Surrogate-model predictions

surrogate r²SCAN+rVV10 gives CoSn₂(100) on TbMg(100) a work of separation W_sep of 2.63 J/m^2.
surrogate r²SCAN+rVV10 gives Ni(100) on Cr₅B₃(112) a work of separation W_sep of 4.63 J/m^2.
surrogate r²SCAN+rVV10 predicts that Fe(110)/TiSi₂(010) (C54 structure) (remark: this method has passed no lab check, and failed one on pairs that react) has a work of separation W_sep of 4.05 J/m^2.
surrogate r²SCAN+rVV10 predicts that Sr₂Nb₅O₉(001) on Cu₂CdGeTe₄(001) (remark: this method failed a lab check: work of separation) has a work of separation W_sep of 1.04 J/m^2.
surrogate r²SCAN+rVV10 predicts that Ti₃Ge(110) on Ge(111) (remark: this method failed a lab check: work of separation) has a work of separation W_sep of 2.43 J/m^2.
surrogate r²SCAN+rVV10 gives Co(0001) on Ta2B(101) (CuAl2 structure) (remark: this method has passed no lab check, and failed one on pairs that react) a work of separation W_sep of 4.47 J/m^2.
surrogate r²SCAN+rVV10 predicts that Pnma HfSi(110) on I-42d AgAlS2(110) (remark: this method failed a lab check: work of separation) has a work of separation W_sep of 1.45 J/m^2.
surrogate r²SCAN+rVV10 predicts that WSi₂(001) on Hf₂S(101̄0) has a work of separation W_sep of 2.56 J/m^2.
surrogate r²SCAN+rVV10 predicts that V(110)/YB₆(111) (calcium hexaboride type) (remark: this method has passed no lab check, and failed one on pairs that react) has a work of separation W_sep of 4.05 J/m^2.
surrogate r²SCAN+rVV10 gives Pd(110) on KO(110) (remark: this method failed a lab check: work of separation) a work of separation W_sep of 1.21 J/m^2.
surrogate r²SCAN+rVV10 predicts that Cmc21 HfGeTe4(010) on Pnma LaGaO3(100) has a work of separation W_sep of 0.29 J/m^2.
surrogate r²SCAN+rVV10 gives Pt₂Ge(101̄1) on Rb₂O(110) (remark: this method failed a lab check: work of separation) a work of separation W_sep of 1.47 J/m^2.
surrogate r²SCAN+rVV10 gives P6/mmm YCu5(10-10) on P4/nmm PaAs2(001) a work of separation W_sep of 2.03 J/m^2.
surrogate r²SCAN+rVV10 gives P63mc ZnO(10-10) on R-3m NaRhO2(0001) a work of separation W_sep of 1.28 J/m^2.
surrogate r²SCAN+rVV10 predicts that Pt(001)/HfO₂(100) (polar orthorhombic hafnia structure) (remark: this method failed a lab check: a work of adhesion's change between two substrates) has a work of separation W_sep of 1.48 J/m^2.
surrogate r²SCAN+rVV10 gives MoB(001) on AlN(101̄0) (remark: this method failed a lab check: work of separation) a work of separation W_sep of 2.24 J/m^2.
surrogate r²SCAN+rVV10 predicts that Pt(100) on FeSe₂(101) (remark: this method failed a lab check: work of separation) has a work of separation W_sep of 2.32 J/m^2.
surrogate r²SCAN+rVV10 predicts that Au(001)/HfSi(111) (FeB type) (remark: this method has passed no lab check, and failed one on pairs that react) has a work of separation W_sep of 2.95 J/m^2.
surrogate r²SCAN+rVV10 predicts that F-43m ZnS(111)A on Fm-3m BaF2(111) has a work of separation W_sep of 0.54 J/m^2.
surrogate r²SCAN+rVV10 gives TaTe₄(110) on ZrSi(010) a work of separation W_sep of 0.88 J/m^2.
surrogate r²SCAN+rVV10 predicts that AlB2-type YSi₂(101̄0) on LiI(100) (remark: this method failed a lab check: work of separation) has a work of separation W_sep of 0.26 J/m^2.
surrogate r²SCAN+rVV10 predicts that CaO(100) on CuAlTe₂(110) has a work of separation W_sep of 0.61 J/m^2.
surrogate r²SCAN+rVV10 gives LaCd(110) on RaF₂(111) (remark: this method failed a lab check: work of separation) a work of separation W_sep of 0.78 J/m^2.
surrogate r²SCAN+rVV10 predicts that Ge₃N₄(101̄0) on BAs(110) has a work of separation W_sep of 1.63 J/m^2.
surrogate r²SCAN+rVV10 predicts that Pm-3m LuMg(111) on P63/mmc MoSe2(0001) (remark: this method failed a lab check: work of separation) has a work of separation W_sep of 1.27 J/m^2.
surrogate r²SCAN+rVV10 predicts that BiGaO₃(001) on Y₃TaO₇(010) has a work of separation W_sep of 1.36 J/m^2.
surrogate r²SCAN+rVV10 predicts that YGe₃(010) on Na₂O(111) (remark: this method failed a lab check: work of separation) has a work of separation W_sep of 0.67 J/m^2.
surrogate r²SCAN+rVV10 gives YSi(001) on K₂MgH₄(001) (remark: this method failed a lab check: work of separation) a work of separation W_sep of 0.6 J/m^2.
surrogate r²SCAN+rVV10 gives YGe₃(010) on YPtSb(110) (remark: this method failed a lab check: work of separation) a work of separation W_sep of 1.89 J/m^2.
surrogate r²SCAN+rVV10 predicts that ZnTe(111)A on BiI₃(011̄2) has a work of separation W_sep of 0.76 J/m^2.
surrogate r²SCAN+rVV10 predicts that Y₃Ge₅(010) on Gd₂BiO₂(101) has a work of separation W_sep of 1.4 J/m^2.
surrogate r²SCAN+rVV10 predicts that Ru(0001)/ZrSiO₄(101) (zircon type) (remark: this method failed a lab check: a work of adhesion's change between two substrates) has a work of separation W_sep of 1.38 J/m^2.